ML estimates for real and hypothetical materials

According to ML-r2SCAN, the (20-21) CaCu5-type Ir5Th surface has an electron work function of 4.3 eV.

At the ML-r²SCAN+U level, CuS2O7 [C2/c, no. 15] shows a modulus of rigidity (G) of 16 GPa.

At the ML-r2SCAN level, amorphous Ag60Al22Ba18 oxide (remark: a learned potential made the glass) shows an εs of 14.

According to ML-r2SCAN, amorphous Hf79Mg17La4 oxide (remark: a learned potential made the glass) has an εs of 19.

At the ML-r²SCAN+rVV10 level, amorphous B65H19Si7C9 at 2.298 g/cm³ (remark: a learned potential made the glass) shows an energy of formation of 0.2 eV atom⁻¹.

At the ML-r2SCAN level, Ti7NbN8 [R-3m] shows a compression modulus of 303 GPa.

At the ML-HSEsol level, W3SiN6 [P21, no. 4] shows a predicted E_gap of 0.4 eV.

At the ML-r²SCAN+rVV10 level, C6H4PbS2 [P21/c, no. 14] shows a conduction-band effective mass of 0.8 m_e.